compound  space group  system  theory  remark  result
NaBiReTcO6  R3m  -  ML-r²SCAN+rVV10  -  isotopically pure average lattice thermal conductivity at 300 K (r2SCAN, BTE) 4 W/m·K
KAcO2  R-3m  K vacancy migration, ion charge: 1, path: the easiest  ML-HSE06 on a learned potential's paths  -  migration barrier Em 0.5 eV
amorphous Ge58Al26Sc16 oxide  -  -  ML-HSE06  a learned potential made the glass  predicted E_gap (incl. tail states) 4.8 eV
SrY2Se2S2  Cccm  temperature: 300 K  ML-r²SCAN+rVV10  -  lattice thermal conductivity κl in the absence of isotopic disorder 3.1 W/m·K
Sr21Ho4V13O20  I4/mmm  -  ML-r2SCAN  -  bulk modulus B 77 GPa
magnesium germanium nitride  I-42d  Sb on the Ge site (SbGe)  ML-r²SCAN with HSE06 band edges  further charges may be stable  (−/0) level relative to the valence band maximum 3.6 eV
Sr3Ca6HgF20  Pm-3m  -  ML-r²SCAN+D4  -  predicted energy gap 4.6 eV
Ca(001) on In2O3(11−20) (corundum structure)  -  -  ML-r²SCAN+rVV10  this method failed a lab check  work of separation W_sep 3.0 J/m2
Ge(001) contacted by Pd3P  -  -  ML-r2SCAN  -  γ_int 0.4 J/m2
interface of BaTiO3 with K0.5Na0.5NbO3 grown on BaSnO3(001)  -  -  an ML model of a dielectric-dependent hybrid with spin–orbit coupling  this method failed a lab check  conduction band step from BaTiO3 to K0.5Na0.5NbO3 -0.3 eV
BaSr8ZnCdAu  Amm2  -  ML-r2SCAN  -  plasma energy ħω_p 1.8 eV
HgCdF4  P4/mmm  (001) face  ML-r²SCAN+rVV10  -  E_vac − E_VBM 8.3 eV